BaMg2MoN4 (space group P1), temperature: 300 K by ML-DFT-r2SCAN → κ_lat without phonon-isotope scattering 5.5 W/m·K
Mg2GeTiN4 (space group Pmn21), at 300 K by ML-DFT-r2SCAN → κ_lat without phonon-isotope scattering 55 W/m·K
AlLi5Mg2P4 (space group I-42m) by ML-DFT-r2SCAN → Tr(κ_L)/3 of the isotopically pure material at 300 K (BTE, r2SCAN functional) 4.4 W/m·K
Al2Cs4Hg3In2Te12Zn (space group C2/c) by ML-DFT-r2SCAN → Tr(κ_L)/3 of the isotopically pure material at 300 K (BTE, r2SCAN functional) 0.244 W/m·K
Mg15PtS16 (space group Im-3m) by ML-r2SCAN+rVV10 → Tr(κ_L)/3 of the isotopically pure material at 300 K (BTE, r2SCAN functional) 5.8 W/m·K
AuB2Be4C4Na9S20 (space group I-4) by ML-DFT-r2SCAN → Tr(κ_L)/3 of the isotopically pure material at 300 K (BTE, r2SCAN functional) 0.45 W/m·K
Ba3F2O5Sc2 (space group I4/mmm), temperature: 300 K by ML-DFT-r2SCAN → κ_lat without phonon-isotope scattering 3.5 W/m·K
Al5As8Cd2SbSr4 (space group Cmmm), temperature: 300 by ML-r2SCAN+rVV10 → Tr(κ_L)/3 of the isotopically pure material at 300 K (BTE, r2SCAN functional) 2.02 W/m·K